Task: estimate the ML-DFT (r2SCAN) result for Ga4Re5Ge [P4/nbm].
Answer: spin polarization at the Fermi level -10 %

Q: What does ML-DFT (r2SCAN) give for Hf8Ti2Ga7Ni7Rh8 [Pmmm]?
A: The spin polarization at the Fermi level is 5 %.